| compound | symmetry | case | functional | remark | result |
|---|---|---|---|---|---|
| Sr3B2S6 | C2/c | Cl on S's site | ML-r²SCAN with HSE06 band edges | further charges may be stable | transition level above valence band (+1/0) 2.45 eV |
| tetragonal Rh9Ni2Pt | P4/mmm | - | ML-r2SCAN meta-GGA | - | predicted band gap 0.00 eV |
| Y12Co5Ni2Ge2 | P-62m | (11-21) surface | ML-r2SCAN meta-GGA | - | surface energy 1.18 J/m2 |
| orthorhombic ZrSc3B | Cmcm | (001) slab | ML-r²SCAN+rVV10 | - | surface energy 1.52 J/m2 |
| Sr3Cd on amorphous ZrO2 | - | - | ML-r2SCAN meta-GGA | a learned potential made the glass | unrelaxed work of separation 2.94 J/m² |
| KBi3O4Br2 | Amm2 | neutral Bi vacancy, Bi-rich | ML-r2SCAN meta-GGA | - | formation energy 5.74 eV |
| In0.5625Ga0.4375As0.1875Sb0.8125–Al0.25Ga0.75As0.875P0.125 heterointerface (substrate: Al0.0625Ga0.9375Sb(001)) | - | - | ML-HSE06 + spin-orbit coupling | this method failed a lab check | electron barrier from the first layer into the second -0.14 eV |
| trigonal YbLuTe2 | P3m1 | - | ML-r²SCANh | - | static dielectric constant 16.9 |
| W2C(101) (ζ-Fe2N type)–Pt(111) interface | - | - | ML-r²SCAN+rVV10 | this method failed a lab check | work of separation 4.42 J/m² |
| trigonal tin dichloride | P-3m1 | - | ML-r²SCAN+U+rVV10 and HSE06 | - | static dielectric constant 37.4 |
| Na2O(110) (antifluorite type)–Ta(110) interface | - | - | ML-r²SCAN+rVV10 with HSE06 band edges | - | electron barrier -0.07 eV |
| a-Si32Hf1.3O66.7 | - | - | ML-r²SCAN+rVV10 | a learned potential made the glass | Young's modulus 69 GPa |